Machine-learning estimates, not calculations

| Compound | Symmetry | System | Method | Remark | Result |
|---|---|---|---|---|---|
| 3C-CSi | - | vacancy-mediated vanadium diffusion on the carbon sublattice, +1 charge state | surrogate DFT-HSE06 | - | migration barrier 5.52 eV |
| α-Al2O3 | R-3c | Ga on Al's site next to W on Al's site | estimated DFT-HSE06 | - | binding energy of the complex (energy released on pairing) for Ga_Al^0 + W_Al^-2 -> (Ga_Al-W_Al)^-2 0.29 eV |
| monoclinic HfO2 | P21/c | K on Hf's site next to Ni on Hf's site | ML-estimated DFT-HSE06 | shallow levels aren't counted | acceptor ionization energy (-1/0) 1.08 eV |
| wurtzite GaN | - | indium–hafnium complex (In_Ga–Hf_Ga) | surrogate DFT-HSE06 | - | binding energy of the complex (energy released on pairing) for Hf_Ga^+1 + In_Ga^0 -> (Hf_Ga-In_Ga)^+1 0.02 eV |
| monoclinic ZrO2 | P21/c | Na on Zr's site next to Ta on Zr's site | ML-estimated DFT-HSE06 | - | binding energy of the complex (energy released on pairing) for Na_Zr^-1 + Ta_Zr^+1 -> (Na_Zr-Ta_Zr)^0 0.33 eV |